# Output of a DFT surrogate for materials that may not exist

compound & method & remark & result \\
\hline
PrSF(001)/ZnSb(100) stack & ML-r2SCAN+rVV10 with HSE06 band edges & 4f levels left out & valence band offset of PrSF with respect to ZnSb -2.09 eV \\
AlP(110)/Ag$_5$SbS$_4$(110) stack & ML-r2SCAN+rVV10 with HSE06 band edges & - & valence band offset of AlP with respect to Ag$_5$SbS$_4$ -0.16 eV \\
PrBr$_3$(10$\bar{1}$1)/Cu$_3$TaSe$_4$(110) stack & ML-r2SCAN+rVV10 with HSE06 band edges & 4f levels left out & valence band offset of PrBr$_3$ with respect to Cu$_3$TaSe$_4$ -2.12 eV \\
HfS$_2$(0001)/InGaO$_3$(11$\bar{2}$0) stack & ML-r2SCAN+rVV10 with HSE06 band edges & - & valence band offset of HfS$_2$ with respect to InGaO$_3$ -0.11 eV \\
ScAlN$_2$(010) [wurtzite (10-10)]/cubic C(111) stack & ML-r2SCAN+rVV10 with HSE06 band edges & - & valence band offset of ScAlN$_2$ with respect to C -0.78 eV \\
Sb$_2$Te$_3$(0001)/Ca$_2$GeO$_4$(010) (Pbam) stack & ML-r2SCAN+rVV10 with HSE06 band edges & - & valence band offset of Sb$_2$Te$_3$ with respect to Ca$_2$GeO$_4$ 2.27 eV \\
XeF$_4$(10$\bar{2}$)/TiPtSn(110) stack & ML-r2SCAN+rVV10 with HSE06 band edges & - & valence band offset of XeF$_4$ with respect to TiPtSn -2.15 eV \\
Aea2 Si2CN4(100) on Pbam PbZrO3(001) & ML-r2SCAN+rVV10 with HSE06 band edges & - & valence band offset of Si$_2$CN$_4$ with respect to PbZrO$_3$ 0.12 eV \\
Pm-3m KMgF3(100) on I-42d CuInS2(101) & ML-r2SCAN+rVV10 with HSE06 band edges & - & valence band offset of KMgF$_3$ with respect to CuInS$_2$ -4.10 eV \\
K$_3$Sb(0001)/Ba$_2$HfS$_4$(110) stack & ML-r2SCAN+rVV10 with HSE06 band edges & - & valence band offset of K$_3$Sb with respect to Ba$_2$HfS$_4$ 1.96 eV \\
PbI$_2$(0001) [4H polytype]/Ta$_3$N$_5$(110) stack & ML-r2SCAN+rVV10 with HSE06 band edges & - & valence band offset of PbI$_2$ with respect to Ta$_3$N$_5$ -0.71 eV \\
SrSe(100)/ZnSnF$_6$(01$\bar{1}$2) stack & ML-r2SCAN+rVV10 with HSE06 band edges & - & valence band offset of SrSe with respect to ZnSnF$_6$ 5.60 eV \\
Rb$_2$PtS$_2$(011)/cubic CdS(111)A stack & ML-r2SCAN+rVV10 with HSE06 band edges & - & valence band offset of Rb$_2$PtS$_2$ with respect to CdS 0.93 eV \\
Mg$_2$Sn(110)/ZnGa$_2$O$_4$(110) stack, coincidence cell 2 & ML-r2SCAN+rVV10 with HSE06 band edges & - & valence band offset of Mg$_2$Sn with respect to ZnGa$_2$O$_4$ 4.01 eV \\
P63/mmc YCuO2(11-20) on Pm-3m CsPbBr3(100) & ML-r2SCAN+rVV10 with HSE06 band edges & - & valence band offset of YCuO$_2$ with respect to CsPbBr$_3$ -0.94 eV \\
MgBe$_2$N$_2$(0001)/Mg$_2$Si(111) stack & ML-r2SCAN+rVV10 with HSE06 band edges & - & valence band offset of MgBe$_2$N$_2$ with respect to Mg$_2$Si -2.28 eV \\